Output of a DFT surrogate for known or invented materials

Task: estimate the ML-r2SCAN+rVV10 with HSE06 band edges result for PuBr3-type DyCl₃(001) on top of cubic Co₃O₄(100) (remark: 4f levels left out).
Answer: VBM of DyCl₃ relative to Co₃O₄ -0.78 eV